Estimates, from a fitted model

# ML-estimated lattice parameter a [Angstrom]; ML-estimated Debye temperature [K]; ML-estimated atomic volume Ω [Å^3]
Lu₁₀RuSi₃ (P6₃/mmc, #194): 9.5, 234, 24.0
NiPTe (P213): 6.06, 319, 17.54
Sr9Cu7O15F2 (P6/mmm): 4.88, 408, 14.07
Br₂O (P3̄m1, #164): 6.6, 143, 24.8
HfCuSi₂ (P4/nmm, #129): 3.64, 433, 15.23
ScAlCuO4 (R-3m): 4.37, 578, 10.49
Ta0.24Mo0.76B2 (P6/mmm): 3.07, 675, 8.51
LiCoP (P63/mmc): 3.56, 443, 12.76